Properties predicted by machine learning for known or invented materials (not first-principles results).

BaCu2Cl6 [P21/m] by ML-DFT-r2SCAN -> elastic shear modulus 9.4 GPa
Na6Zn6SbO4(AsO4)5 [P1] by ML-DFT-r2SCAN -> elastic shear modulus 22.1 GPa
Zr6Pb3C4 (zirconium lead carbide) [P-6m2] by ML-DFT-r2SCAN -> elastic shear modulus 72 GPa
Li3ScSe3 (lithium scandium selenide) [R-3] by ML-DFT-r2SCAN -> elastic shear modulus 27.8 GPa
NiNd2O4 (nickel neodymium oxide) [P4_2/m] by ML-r²SCAN+U -> elastic shear modulus 59 GPa
S2Pd2As [C2/c] by ML-r²SCAN+rVV10 -> elastic shear modulus 24.1 GPa
WSc2 intermetallic [P6_3/mmc] by ML-DFT-r2SCAN -> elastic shear modulus 50 GPa
Si3O5 [P21/c] by ML-r²SCAN+U -> elastic shear modulus 35.2 GPa
Nb2V4GaTe13 [P6/mmm] by ML-DFT-r2SCAN -> elastic shear modulus 18.9 GPa
SnSeS [P21] by ML-r²SCAN+rVV10 -> elastic shear modulus 9.6 GPa
Nb4SeS3 [Pmmm] by ML-DFT (LDA) -> elastic shear modulus 85 GPa
BaRhAl5 intermetallic [P6/mmm] by ML-DFT-r2SCAN -> elastic shear modulus 47.1 GPa
GaPt7Sb2P2 [I4/mmm] by ML-DFT-r2SCAN -> elastic shear modulus 57 GPa
VCu6Ge [R-3m] by ML-DFT-r2SCAN -> elastic shear modulus 53 GPa
YbTa3Mn9VO27 [Pm] by ML-r²SCAN+U -> elastic shear modulus 72 GPa
CaSr7Si4O16 [P1] by ML-DFT-r2SCAN -> elastic shear modulus 51 GPa